Surrogate-model predictions

We ran estimated HSE on the Bi–Y complex (Bi_Si–Y_Si) in β-SiC (remark: shallow levels aren't counted) and found that its (+1/0) level relative to the valence band maximum is 0.29 eV.
When the Ga–P complex (Ga_O–P_In) in bixbyite In2O3 is calculated with ML-estimated HSE, the binding energy (energy released on pairing) for EF at the CBM is 2.33 eV.
We ran surrogate HSE on the Nb–Cu complex (Nb_Hf–Cu_i) in monoclinic HfO2 (space group P21/c) and found that its binding energy (energy released on pairing) for Nb_Hf⁺¹ + Cu_i⁺¹ ⇌ (Nb_Hf–Cu_i)⁺² is 0 eV.
When the F–Be complex (F_N–Be_i) in alpha-GaN is calculated with ML-predicted HSE, the binding energy (energy released on pairing) for neutral defects is 1.22 eV.
When the H–Mn complex (H_i–Mn_i) in Ge-I is calculated with ML-predicted HSE, the binding energy (energy released on pairing) for EF at the VBM is 0.74 eV.
When the Ba–Na complex (Ba_Zr–Na_i) in monoclinic ZrO2 (space group P21/c) is calculated with surrogate HSE, the binding energy (energy released on pairing) for Ba_Zr⁻² + Na_i⁺¹ ⇌ (Ba_Zr–Na_i)⁻¹ is 0.65 eV.
When W migration by the vacancy mechanism in CdTe (space group F-43m) (zinc-blende, on Cd's site, paired with a vacancy of Cd, charge -1) is calculated with ML-estimated r²SCAN, the migration barrier is 1.66 eV.
When the F–vacancy pair moving on the Ni sublattice in fluorite-type NiSi2 is calculated with ML-r²SCAN, the migration barrier is 2.63 eV.
We ran ML-predicted r²SCAN on interstitial Co (Co_i) diffusion in bixbyite Y2O3 (doubly positive) and found that its migration barrier is 1.09 eV.
When the Ge–Zr complex (Ge_Si–Zr_Si) in β-Si3N4 (space group P63/m) is calculated with surrogate HSE, the binding energy (energy released on pairing) for Ge_Si⁻² + Zr_Si⁰ ⇌ (Ge_Si–Zr_Si)⁻² is 0.65 eV.
When the Ag–Cu complex (Ag_Zn–Cu_Zn) in cubic ZnSe is calculated with ML-HSE, the binding energy (energy released on pairing) for Ag_Zn⁰ + Cu_Zn⁺¹ ⇌ (Ag_Zn–Cu_Zn)⁺¹ is 0.26 eV.
We ran ML-predicted HSE on the Au–P complex (Au_C–P_C) in diamond (C) and found that its binding energy (energy released on pairing) for Au_C⁻¹ + P_C⁺¹ ⇌ (Au_C–P_C)⁰ is 2.28 eV.